ML estimates for known or invented materials (not calculations)

When triclinic Cd$_3$CrCu$_3$O$_{12}$W [#2] is calculated with ML-r2SCAN+U, the energy separation to the next valence band of the same spin is 0.016 eV.